Note: every value here is a machine-learned estimate of the named method's result; none was calculated or measured. Some random noise has been added.

ML-HSE06 neutral-state binding energy for N on the O sublattice and substitutional Bi on the O site side by side in litharge-type SnO: 0.2 eV.
ML-HSE06 pair dissociation energy (energy needed to split the neutral pair into isolated neutral defects) for Ta at an interstitial site adjacent to Mn substituting for Ce in fluorite CeO2: about 4.04 eV.
The value we adopt for the ML-HSE06 pair dissociation energy (energy needed to split the neutral pair into isolated neutral defects) of wurtzite BeO in which a single O vacancy has captured Cu at an interstitial site is 4.1 eV.
In this work, the pair binding energy (neutral charge states, negative if unbound) for the 1NN complex of the Nb_i defect with S occupying one O site in rutile GeO2 at the ML-HSE06 level is about 0.3 eV.
ML-HSE06 predicts the binding energy (energy released when two neutral defects form a neutral pair) for the nearest-neighbour configuration of a single W atom replacing Ga and the Bi_As substitutional defect in GaAs to be 0.5 eV.
For Ru at a site normally held by In and S at a site normally held by O side by side in In2O3, we find the ML-HSE06 neutral binding energy (referenced to the two isolated neutral defects, positive if pairing is favoured) to be about 0.5 eV.
For the Br_O substitutional defect directly beside the S_O substitutional defect in Al2O3 (C2/m), the neutral complex binding energy expected from ML-HSE06 is -1.4 eV.
Next is a single P atom replacing O and the Sn-on-Cu substitution side by side in Cu2O, where ML-HSE06 puts the binding energy (separated minus paired, all defects neutral) at 0.9 eV.
Here the pair binding energy (energy of the isolated neutral defects minus that of the neutral pair) for one Ge atom in place of a host Ga atom paired with a vacancy left by a missing Ga atom at nearest-neighbour distance in zinc-blende GaAs is given by ML-HSE06 as about 1.54 eV.
Note that the ML-HSE06 binding energy (drop in energy from two distant neutral defects to one neutral pair) for a complex of a single Cu interstitial and an extra F atom between lattice sites at nearest-neighbour separation in zinc-blende BAs is 1.1 eV.
The ML-HSE06 functional places the binding energy for one W atom in an interstitial position and an extra Zr atom between lattice sites in adjacent positions in the La2O3 lattice (remark: all defects neutral) at 0.14 eV.
Note on substitutional Bi on the Te site and a single H atom replacing Te side by side in zinc-blende CdTe: complex binding energy (sum of the two neutral formation energies minus that of the neutral pair) with ML-HSE06 is 0.1 eV.
The ML-HSE06 number for the neutral binding energy (referenced to the two isolated neutral defects, positive if pairing is favoured) of the first-neighbour pair formed by the H interstitial and an extra Mo atom between lattice sites in bixbyite Y2O3 is about 1.9 eV.
